compound & space group & case & method & remark & result \\
\hline
ordered Rb₀.₅K₀.₅GaCl₄ & P-3 & - & ML-r2SCAN+rVV10 & - & hole effective mass m_h* 6.6 m0 \\
Mg₂GaSi₃As₄P & Cm & - & ML-hybrid DFT (HSE06) & - & optical permittivity ε_opt 8.9 \\
Ag₂Mo₃O₉(SeO₃) & P2₁/c & - & ML-DFT (r2SCAN) & - & estimated energy gap 1.87 eV \\
stack with a mixed oxide of lithium (50%) and molybdenum (50%) between amorphous SiO₂ and amorphous HfO₂ & - & - & ML-DFT (r2SCAN) & a learned potential made the glass; this method failed a lab check; the HfO2 is largely crystalline & change in threshold voltage -0.761 V \\
MoCuSi & Pnma & - & ML-DFT (r2SCAN) & - & plasma frequency 3.00 eV \\
Na3HgSb & P21/m & (110) surface & ML-r2SCAN+rVV10 & - & surface energy σ 0.40 J/m² \\
CsRaAs & F-43m & (110)-oriented surface, from the bulk band edges & ML-hybrid DFT (HSE06) & - & VBM depth below vacuum 2.59 eV \\
F-43m BP(110) contacted by Pnma CoB(210) & - & - & ML-r2SCAN+rVV10 with HSE06 band edges & this method failed a lab check & electron Schottky barrier 1.24 eV \\